We used a machine-learned model to estimate what the named method would give for every value below; these are not calculations or measurements. Some random noise has been added.

Evaluating the interfacial work of separation for an overlayer of Ir(111) on GeO₂(0001) (quartz type) with 2.4e14 N atoms per square centimetre at the buried interface (remark: this method failed a lab check: a work of adhesion's change between two substrates) with ML-estimated r2SCAN+rVV10 gives about 0.3 J/m^2.
Applied to the Al₃Sc(111)/Sn-terminated 211 MAX-type Zr₂SnC(0001) boundary decorated with 8.6 atoms of P per square nanometre (remark: this method has passed no lab check, and failed one on pairs that react), ML-estimated r2SCAN+rVV10 gives the relaxed film-substrate work of separation as about 1.1 J/m^2.
The ML-estimated HSE06 binding energy (neutral defects, energy released on pairing) for the Si–Nb complex (Si_O–Nb_i) in monoclinic Ga2O3 is 1.73 eV.
If you need the relaxed work of separation (cost per unit area of detaching the film, with the impurity on the more favourable face) for an overlayer of Ag(001) on SiO₂(0001) (quartz type) with F at 12.6 atoms per nm² at the buried interface (remark: this method failed a lab check: a work of adhesion's change between two substrates), ML-estimated r2SCAN+rVV10 gives 0.50 J/m^2.
Note on an overlayer of Pb(001) on ζ-Fe2N-type Mo₂C(111) with Cl impurities at 1.3e15 cm⁻² at the buried interface (remark: not checked against measurements): relaxed work of separation (impurity left on the energetically preferred surface) with ML-estimated r2SCAN is 1.1 J/m^2.
Method: ML-estimated HSE06; property: E_bind for neutral defects (positive = bound); structure: Al_i–S_i in sinoite (disilicon dinitride oxide); value: 5.1 eV.
Based on ML-estimated r2SCAN, the interfacial segregation energy for the Pt₃Si/Ge(111) heterointerface hosting one P atom in place of a host Ge atom (remark: an idealized interface) is estimated at about -1.1 eV.
Going by ML-estimated HSE06, the binding energy (neutral defects, positive = bound) for a defect pair of a chlorine interstitial defect and a copper interstitial defect in germanium should be about 0.38 eV.
For reference, the ML-estimated r2SCAN segregation energy (energy change on moving the dopant from inside the semiconductor to its most stable interface site) for the Ge_Si substitutional defect at the interface between Ti₂In₅ and Si(111) (remark: an idealized interface) is 0.0 eV.
The value we adopt for the ML-estimated r2SCAN+rVV10 relaxed work of separation of Be(0001) on Nb-terminated aluminium diboride-type NbB₂(0001) with 10.3 B atoms per square nanometre where the two meet (remark: this method has passed no lab check, and failed one on pairs that react) is 4.8 J/m^2.
System: the Ta(110)/molybdenum disilicide-type MoSi₂(001) interface with 1/2 ML of H (remark: not checked against measurements); functional: ML-estimated r2SCAN; relaxed adhesion energy (work per area to split the interface, minimized over which surface keeps the impurity): about 3.0 J/m^2.
The short answer is that the ML-estimated r2SCAN segregation energy (minimum dopant energy over interface sites minus its energy within the semiconductor) for Ga on a host lattice site at the interface of SiGe(001) with an overlayer of ScSi (remark: an idealized interface) is -0.4 eV.
If ML-estimated r2SCAN is used for the Zn interstitial at the interface of Si(110) with an overlayer of CuAl (remark: an idealized interface), the resulting solute segregation energy (energy with the dopant at its preferred interface site less that with it in the semiconductor) is -2.3 eV.
The ML-estimated r2SCAN number for the segregation energy (best interface site versus semiconductor bulk, negative values favour pile-up) of a substitutional Sb atom where TiAl₃ meets Si(001) (remark: an idealized interface) is -0.34 eV.
In ML-estimated HSE06, the complex binding energy (neutral defects, positive = bound) associated with a Sc–Cu defect pair (Sc_i–Cu_Sn) in cassiterite (stannic oxide) is 5.5 eV.
Question: For the complex formed by Ti at an interstitial site and Zn at an interstitial site in Si, what is the binding energy (positive if they attract) (between neutral defects) in ML-estimated HSE06? Answer: 1.1 eV.
Method: ML-estimated r2SCAN; property: dopant segregation energy (positive if the dopant prefers the semiconductor interior to every interface site); structure: C on the Si sublattice placed at the NiB-on-Si(110) interface (remark: an idealized interface); value: -0.5 eV.
